Estimates, from a fitted model

For each compound: ML-estimated forbidden gap [eV]; ML-estimated θ_D [kelvin]; ML-estimated thermal conductivity κ [W/(cm K)]
Zr1.3AgW0.7O6 (Fd-3m), 2.6 380 0.023
Ca2Ta1.9Sb0.1O6F, 3.5 430 0.020
C0.7N0.3, 3.3 420 0.31
Rb2SeI6, 1.3 110 0.0046
Bi1.6Fe0.4Te3, 0.08 160 0.011
NaInIr4S8 (F-43m), 1.1 260 0.043
Bi0.69In1.31Se3, 1.0 180 0.0066
B0.25N0.75Cl3O9, 4.7 210 0.016
Rb2PH5S6, 3.5 190 0.0079
Zn0.13Cd0.87O, 2.6 350 0.042
RuSi0.1Sb2Te0.9, 0.34 230 0.021
K2GdP2S7, 3.1 220 0.010
EuDyO3 (P-1), 3.9 380 0.041
InSb1.95P0.05Se4Br, 1.4 170 0.0060
Dy3CoGaSe2.1Te4.9, 0.63 200 0.008
ZrMn6Zn9S17, 2.8 310 0.026
Cs3In1.33Bi0.67Cl9, 3.4 150 0.0035
LiClO3 (lithium chlorate), 8.1 350 0.017
KSb4Pb3I3O9, 2.7 180 0.0080
Cd0.9Al0.1O, 2.7 320 0.043
ReBr4 (rhenium tetrabromide), 1.3 120 0.013
Mg2Sn0.79Si0.21, 0.41 380 0.038
Ca2CeO4, 3.7 470 0.038
BaRb2O2, 3.3 200 0.013
KP3PbO9, 4.8 330 0.015
Cu0.007Ag0.003Bi2Te2Se, 0.29 160 0.009
In2SiAg2Te6, 1.2 160 0.0057
Lu0.8Pr0.2VO4 (I4_1/amd), 3.6 400 0.066
K3TaHOF7, 6.2 250 0.009
MnClF, 7.2 300 0.025
CoCl3 (cobalt trichloride), 2.3 230 0.019
Ga0.01B0.99F3 (Ama2), 11.4 240 0.040